At the ML-r2SCAN+rVV10 level, TiSi(210) on a Cu₃AsS₄(010) substrate shows an interface dipole Δ of -0.64 eV. At the ML-HSE level, NaLa₆Al₃S₁₄ in P3 shows a predicted E_g^dir of 3.25 eV.